Predictions of a model fitted to DFT for materials that may not exist (not simulated directly)

[ML-HSE06 with spin–orbit coupling] GaAsP (P content 43.75%)/In0.0625Al0.1875Ga0.75As heterojunction grown on Al0.9375Ga0.0625As(001) (remark: this method failed a lab check): valence-band edge of GaAs0.5625P0.4375 above that of In0.0625Al0.1875Ga0.75As = 0.0 eV
[ML-r2SCAN] amorphous SiO2/HfO2 with an oxide layer of 75% Ho and 25% Na (remark: a learned potential made the glass; this method failed a lab check; the HfO2 is largely crystalline): V_t shift = -0.77 V
[ML-r2SCAN] Pd in Au at 650 K: Gibbs free energy of grain boundary segregation = -0.1 eV
[ML-HSE06] Ga4SbAs3 (P-43m), Ge atom occupying an As lattice site (GeAs) (remark: further charges may be stable): (0/−) charge transition level above the VBM = 0.0 eV
[ML-r²SCAN+rVV10 with HSE06 band edges] Pm-3m ScRh3(111) on P-4m2 AlGaAs2(112) [zincblende (110)] (remark: this method failed a lab check): n-type Schottky barrier = 0.8 eV
[ML-r²SCAN+rVV10] dicyanogen (Pa-3): ΔE_f = 0.3 eV atom⁻¹
[ML-r2SCAN] Si (110) contacted by Yb3Ge5, with Ga segregation: interfacial energy = 0.7 J/m^2
[ML-r²SCAN+rVV10] Ca2AlTaO6(20-1) surface (C2/m): ionization potential (IP) = 5.4 eV
[ML-r2SCAN] Ti4MoNi3 (Pmmm): Drude plasma frequency = 3.6 eV
[ML-PBEsol] TaAl3Fe2BC2(0001) surface (P6_3/mmc): E_vac − E_F = 4.0 eV
[ML-r2SCAN] ruthenium metal (Im-3m), Au at infinite dilution: enthalpy of solution from the pure element = 1.3 eV
[an ML model of a dielectric-dependent hybrid with spin–orbit coupling] β-Ga2O3/β-(Al0.625Ga0.375)2O3 heterojunction grown on β-AlIn0.25Ga0.75O3(010) (remark: this method failed a lab check): valence-band edge of β-Ga2O3 above that of β-Al1.25Ga0.75O3 = 0.1 eV
[ML-r2SCAN] La4IrZn3 (P4/mmm): Drude plasma frequency = 3.7 eV
[ML-r²SCAN+rVV10] Ge0.84Li0.16O1.76 glass (remark: a learned potential made the glass): tensile modulus = 54 GPa
[ML-r²SCANh] Mg3Ge2O7 (P21/c): optical dielectric constant = 2.9
[ML-HSE06] Cd2GeH4Se3O12 (P2_1): optical dielectric constant = 3.0